Approximate values from a learned model for materials that may not exist.

TlAg3ZrSe4 (space group #215)
functional: ML-G0W0 with spin-orbit coupling
predicted band gap: 2.56 eV

CaLaPd5Sb2 (space group #191)
functional: ML-r2SCAN meta-GGA
predicted band gap: 0.00 eV

Sc2F2N3 (space group C2/m), (31-1) surface
functional: ML-RPBE
adsorption energy of H by RPBE: 0.07 eV

Ag3Au on amorphous ZrO2
functional: ML-r2SCAN meta-GGA
remark: a learned potential made the glass
unrelaxed work of separation: 0.60 J/m²

CrCoFe5 (101) (space group #123)
functional: ML-r2SCAN meta-GGA
work function: 4.06 eV

GeS2 (germanium disulfide) (space group #14), Sb dopant on a Ge site (Sb_Ge)
functional: ML-r2SCAN+rVV10 with HSE06 band edges
remark: further charges may be stable
transition level above valence band (0/-1): 2.10 eV

RaCaO2 (space group Pc)
functional: ML-r2SCAN meta-GGA
hole mass: 3.2 m_e

TiGeRuO6 (space group #2)
functional: ML-r2SCAN meta-GGA
mean electron effective mass: 3.0 m_e

AlFe8Si4B3Rh6 (102) (space group #62)
functional: ML-RPBE
adsorption energy of H by RPBE: -0.53 eV

Pt (111) coating on Bi2O3 (010) (bismite structure)
functional: ML-r2SCAN+rVV10 with HSE06 band edges
electron barrier: 1.75 eV

amorphous zinc tin gallium oxide (Sn/(Zn+Sn+Ga) = 0.13, Ga/(Zn+Sn+Ga) = 0.07)
functional: ML-r2SCAN+rVV10
remark: a learned potential made the glass
Young's modulus: 100 GPa

IrSn–CdSe (10-10) interface
functional: ML-r2SCAN with HSE06 band edges
remark: this method failed a lab check
electron barrier: 0.03 eV

In0.0625Al0.9375As0.75Sb0.25/In0.3125Ga0.6875As0.125Sb0.875 heterojunction, (001) orientation, at the in-plane lattice constant of InP
functional: ML-HSE06+SOC
remark: this method failed a lab check
electron barrier from the first layer into the second: -0.14 eV

Tm2O2(GeN2) (space group #164), at 300 K
functional: ML-r2SCAN meta-GGA
isotopically pure lattice thermal conductivity: 12.4 W/(m K)

V2AgSn3P3O9 (space group #9)
functional: ML-r2SCAN+U
shear modulus: 22.3 GPa

Ti3Y deposited on a-ZrO2
functional: ML-r2SCAN meta-GGA
remark: a learned potential made the glass; this method failed a lab check
effective work function: 3.60 eV